Output of a DFT surrogate for possibly hypothetical materials:

BaMo$_2$O$_4$(PO$_4$)$_2$ (space group P2$_1$/c), calculated at 300 K by ML-DFT (r2SCAN) → frequency below which heat is carried (90%) 271 cm-1
Gd2ZnLuO6 (space group R3) by ML-DFT (r2SCAN) → cohesive energy with spin-orbit coupling 6.1 eV/atom